Surrogate-model predictions (not calculations).

We ran ML-r2SCAN+rVV10 on amorphous TaGeTiOx (Ta:Ge:Ti = 53:31:16) (remark: a learned potential made the glass) and found that its energy of formation ΔEf is -2.68 eV per atom.
When VBO4 (I-4) is calculated with ML-HSE06, the formation energy is -2.41 eV per atom.
When the junction between β-AlGaO3 and β-Al0.25In0.25Ga1.5O3, pseudomorphic on β-Al0.25In0.25Ga1.5O3(010) is calculated with an ML model of a dielectric-dependent hybrid + SOC (remark: this method failed a lab check), the conduction band lineup (β-Al0.25In0.25Ga1.5O3 measured from β-AlGaO3) is -1.04 eV.
We ran ML-r2SCAN+rVV10 with HSE06 band edges on monolayer ZrS2 on HfSiS (remark: this method failed a lab check) and found that its Schottky barrier to the conduction band is 0.26 eV.
When cubic Na3Al3Sb4 (I-43d) (temperature: 300) is calculated with ML-r2SCAN, the average LTC at 300 K excluding isotope scattering, from r2SCAN Boltzmann transport calculations is 0.99 W m-1 K-1.
When Ca4PdPt3 (P4/mmm) is calculated with ML-r2SCAN, the rigidity modulus is 29.7 GPa.
We ran ML-r2SCAN on amorphous niobium tungsten oxide (W/(Nb+W) = 0.1) (remark: a learned potential made the glass) and found that its static dielectric constant ε0 is 21.9.
We ran ML-r2SCAN on the (001) surface of BaLu2O4 (Pnma) (from the bulk band edges) and found that its ionization energy is 4.94 eV.
When monoclinic C3H5N5O3Hg (Cc) is calculated with ML-r2SCAN+rVV10, the effective mass of electrons is 3.1 m0.
We ran ML-r2SCAN on orthorhombic Lu2Nb2V3N6 (Pnma) and found that its intraband plasma energy at the r2SCAN level is 2.02 eV.
When amorphous Si56Al44 oxynitride with 36% N is calculated with ML-r2SCAN with HSE06's shift (remark: a learned potential made the glass; this method failed a lab check), the estimated Tauc optical gap is 5.34 eV.
When the (101) surface of CoNi3 (P4/mmm) is calculated with ML-RPBE, the DFT-RPBE adsorption energy E_ads of H is -0.41 eV.
We ran ML-r2SCAN on monoclinic CaBRh3OS6 (P2_1) and found that its hole effective mass is 2.61 m0.
We ran ML-r2SCAN on amorphous Fe–Y–Co–B (29 at.% Fe, 21 at.% Y, 13 at.% Co and 37 at.% B) (remark: a learned potential made the glass) and found that its mass density (ρ) is 5.87 g/cc.
We ran ML-r2SCAN on NbIr/Si(001), with Bi segregated at the interface and found that its interface energy per unit area is 0.63 J m-2.
We ran ML-r2SCAN on monoclinic SrCuBS3 (C2/m) and found that its rigidity modulus is 15.7 GPa.